Learned estimates of DFT results for possibly hypothetical materials (not calculations):

With ML-DFT (r2SCAN), we obtain for Bi2Sn3Se6 (#166) a hole mass of 0.284 m_e.

Calculations on the (102) surface of Al8CoIrPd2 (Pnma) with ML-DFT (r2SCAN) yield a work function of 4.27 eV.

With ML-DFT (r2SCAN), we obtain for InSnGeTe3 (P3m1) a bulk modulus of 34.5 GPa.

Calculations on a dilute Ir impurity in Re (#194) with ML-DFT (r2SCAN) yield a heat of solution from its element of -0.68 eV.

With ML-r²SCAN and r²SCAN+rVV10, we obtain for VOF3 (#14) a static permittivity of 5.39.

Calculations on a Ta2AlC contact on Ge(100) with ML-r²SCAN with HSE06 band edges (remark: this method failed a lab check) yield an electron barrier of 0.45 eV.

Calculations on LaAl0.75Lu0.25O3/Ba0.5Pb0.5Sn0.25Ti0.75O3 on SrTiO3(001) with an ML model of a dielectric-dependent hybrid+SOC (remark: this method failed a lab check) yield an electron barrier from the first layer into the second of -2.87 eV.

Calculations on the (11-2) surface plane of Sc5SiTe5 (#12) with ML-DFT (r2SCAN) yield a surface energy of 0.48 J/m2.

Calculations on Se vacancy in Ca2SeS (P-6m2) with ML-r²SCAN with HSE06 band edges (remark: further charges may be stable) yield a transition level above valence band (0/-1) of 3.37 eV.

With ML-r²SCAN+rVV10, we obtain for amorphous Hf94Co6 oxide (remark: a learned potential made the glass) a Young's modulus of 149 GPa.

With ML-DFT (r2SCAN), we obtain for a crystalline CuW/ZrO2 stack (remark: a learned potential made the glass) a unrelaxed work of separation of 2.73 J/m².

With ML-DFT (r2SCAN), we obtain for the (150) surface plane of MgCoIn2 (#44) a surface energy of 0.78 J/m2.

Calculations on the (02-21) surface plane of HgCd2BeTe4 (#143) with ML-DFT (r2SCAN) yield an ionization energy of 5.43 eV.

With ML-r²SCAN+rVV10, we obtain for the CaHCl bilayer (remark: this method failed a lab check) a work of separation of 0.363 J/m².

With ML-r²SCAN, from the Fermi surface, we obtain for LaPtGa6 (#123) a mean plasma frequency of 4.82 eV.

With ML-DFT (r2SCAN), we obtain for KH2PO2 (#15) a shear modulus of 7.1 GPa.